| Formula | Symmetry | Case | Functional | Remark | Result |
|---|---|---|---|---|---|
| BiScS3 | P2_1/m | Ag_{i} center, optimal growth conditions for forming the defect | ML-r2SCAN+rVV10 with HSE06 band edges | further charges may be stable | formation energy with the Fermi level at midgap 0.14 eV |
| TaSn9C2O21 | Pbam | C migration by the vacancy mechanism, charge: 2, path: the easiest | ML-HSE06 on a learned potential's paths | - | migration barrier 2.71 eV |